Approximate values: calculated results with some random noise added.

Turning to a pair made of a carbon-on-oxygen substitution and an oxygen vacancy in ferroelectric orthorhombic hafnium dioxide, the approximate DFT-HSE06 metastable transition level below conduction band (-1/-2) amounts to about 1.45 eV.
The approximate r2SCAN+rVV10 with HSE06 band edges functional places the hole barrier from the lower sheet into the upper for a MoSeTe/Mo₀.₅W₀.₅Te₂ heterobilayer (remark: this method failed a lab check: barrier for holes) at about 0.17 eV.
[approximate DFT-r2SCAN] The metastable transition level above valence band (-1/-2) for a pair made of a carbon-on-oxygen substitution and an oxygen vacancy in monoclinic ordered Hf₀.₅Zr₀.₅O₂ (#7, long-range-ordered alloy) is about 3.72 eV.
This section concerns the Si₀.₅Ge₀.₅/Si(110) heterojunction with Be on an interfacial Ge or Si site (incorporated dose: 1.19x10^14 at/cm2) (remark: the alloy is an ordered stand-in), whose segregation energy (from the interior of Si) in approximate DFT-HSE06 is about -0.63 eV.
